A machine-learned model estimated all of the following values to approximate the stated functional; they are not calculations or measurements. Some random noise has been added.

What does estimated HSE06 give for the binding energy (drop in energy from two distant neutral defects to one neutral pair) of a single Zr interstitial as a nearest neighbour of P occupying one O site in monoclinic ZrO2? about 3.8 eV.
The estimated HSE06 value of the pair binding energy (energy of the isolated neutral defects minus that of the neutral pair) for the first-neighbour pair formed by a single Hf interstitial and the Ba-on-Cd substitution in CdTe is 0.6 eV.
The estimated HSE06 prediction for the neutral binding energy (referenced to the two isolated neutral defects, positive if pairing is favoured) of a single Fe interstitial adjacent to a single H atom replacing Sb in GaSb is 2.7 eV.
Result for a vacant S site in monolayer WS2 after capturing one vanadium atom adsorbed on the sheet, estimated HSE06 level, binding energy (drop in energy from two distant neutral defects to one neutral pair): about 3.3 eV.
The short answer is that the estimated HSE06 defect-pair binding energy (all species neutral, positive for attraction) for the nearest-neighbour pair of one Te atom in place of a host S atom and substitutional Mo on the W site in bulk 2H-WS2 is 0.34 eV.
Next is a complex of the Re-on-Hf substitution and one La atom in place of a host Hf atom at nearest-neighbour separation in monoclinic HfO2 (remark: all defects neutral), where estimated HSE06 puts the pair binding energy at about 1.6 eV.
For a system consisting of one Zr atom in an interstitial position adjacent to the Li_i defect in rutile TiO2, the estimated HSE06 defect-pair binding energy (all species neutral, positive for attraction) is about -0.06 eV.
The estimated HSE06 number for the neutral complex binding energy of As occupying one W site as a nearest neighbour of an empty S lattice site in monolayer WS2 is 1.7 eV.
[estimated HSE06] The neutral complex binding energy for As at a site normally held by O and a single Se atom replacing O in adjacent positions in the monoclinic ZrO2 lattice is about 0.3 eV.
The estimated HSE06 value of the neutral binding energy (referenced to the two isolated neutral defects, positive if pairing is favoured) for a pair of adjacent defects in wurtzite ZnO comprising substitutional Se on the O site and an interstitial Al atom is -0.9 eV.
Going by estimated HSE06, the neutral-pair binding energy for the Ag_i defect directly beside one Pd atom in an interstitial position in Al2O3 (C2/m) should be about -0.2 eV.
With estimated HSE06, the pair stabilization energy (energy saved by combining two neutral defects into a neutral complex) for a defect pair in monoclinic HfO2 with a vacancy left by a missing Hf atom next to one Cu atom in an interstitial position is 7.71 eV.
The estimated HSE06 number for the binding energy (cost of moving the two defects far apart, all species neutral) of anatase TiO2 containing an extra Hf atom between lattice sites and the Pt-on-Ti substitution as nearest neighbours is 4.4 eV.
If you need the pairing energy (isolated neutral defects minus neutral pair, positive if bound) for a single Br atom replacing F in the first coordination shell of substitutional Ba on the Ca site in fluorite CaF2, estimated HSE06 gives 0.82 eV.
The value we adopt for the estimated HSE06 defect-pair binding energy of the product of an extra Pd atom between lattice sites falling into the O vacancy in In2O3 (Ia-3) (remark: all defects neutral) is 2.6 eV.
The value we adopt for the estimated HSE06 neutral-state binding energy of rhombohedral LaAlO3 containing an interstitial S atom and substitutional F on the O site as nearest neighbours is 3.5 eV.
The pair binding energy (energy of the isolated neutral defects minus that of the neutral pair) obtained with estimated HSE06 for the nearest-neighbour configuration of substitutional C on the Ge site and one Fe atom in an interstitial position in GeO2 (P3121) is about 1.2 eV.
Result for GeO2 (P3121) with the S_O substitutional defect sitting right next to Cd occupying one Ge site, estimated HSE06 level, binding energy (cost of moving the two defects far apart, all species neutral): about 2.88 eV.
